Surrogate-model predictions

Within surrogate HSE06, a Sc_Hf substitution beside S substituting for O in polar orthorhombic HfO2 is found to have a complex binding energy, S_O(-2) + Sc_Hf(-1) → S_O–Sc_Hf(-3) of 0.1 eV.

The Sb interstitial in charge state -1 in WSe2 (bulk 2H) was studied in ML-predicted HSE06, where its migration barrier equals 1.15 eV.

Sc on Ga's site next to a vacancy of Ga in beta-Ga2O3 was studied in surrogate HSE06 (remark: shallow levels aren't counted), where its ε(-2/-3) referenced to the valence band edge equals 2.09 eV.

Within estimated HSE06, the +1 state of interstitial Ta in AlAs (F-43m) (zinc-blende) is found to have a diffusion barrier of 1.73 eV.